Estimated by a model fitted to DFT

compound	space group	case	theory	remark	result
α-alumina	-	copper–vacancy defect pair (Cu_{i}–V_{O})	estimated HSE06	shallow levels aren't counted	(−/3−) transition level above the valence band 8.02 eV
monoclinic HfO2	P21/c	Al on Hf's site next to O on Hf's site	ML-HSE06	shallow levels aren't counted	(4−/5−) transition level above the valence band 4.63 eV
diamond cubic silicon	Fd-3m	cobalt–vacancy defect pair (Co_{i}–V_{Si})	ML-estimated HSE06	shallow levels aren't counted	(+/0) donor level above the valence band 0.13 eV
2H-aluminum nitride	-	zinc–carbon defect pair (Zn_{Al}–C_{N})	surrogate HSE06	shallow levels aren't counted	(−/2−) double acceptor level above the valence band 2.9 eV
alpha-quartz SiO2	P3221	C on Si's site next to Ca on Si's site	surrogate HSE06	shallow levels aren't counted	(−/2−) double acceptor level above the valence band 3.45 eV
HfZrO4	Pc	B on Zr's site next to Ba on Zr's site, an ordered alloy	ML-estimated HSE06	shallow levels aren't counted	(−/3−) transition level above the valence band 2.12 eV
beta-gallium oxide	C2/m	molybdenum–chlorine defect pair (Mo_{Ga}–Cl_{O})	surrogate HSE06	shallow levels aren't counted	(2+/+) double donor level above the valence band 2.57 eV